Rough figures, taken from calculations and perturbed at random

Crystal; Symmetry; System; Method; Remark; Thermodynamic charge transition level (+1/0) from the valence band [eV]
HfZrO4; Pc; complex of substitutional lanthanum on the hafnium sublattice and a Sr_Hf substitution, an ordered alloy; approximate HSE06; the host may rearrange around La_Hf–Sr_Hf(+1); 0.66